Learned estimates of DFT results for real and hypothetical materials (not first-principles results)

| Compound | Space group | Case | Theory | Remark | Result |
|---|---|---|---|---|---|
| AlAs1−xSbx (x = 0.9375)/HgxMg1−xSe (x = 0.0625) heterojunction, pseudomorphic on InAs(001) | - | - | ML-HSE06+SOC | this method failed a lab check | VBO (AlAs0.0625Sb0.9375 relative to Hg0.0625Mg0.9375Se) 1.85 eV |
| Sc4As2S3 | C2/m | (40-3) surface | ML-r²SCAN | - | work function Φ 4.47 eV |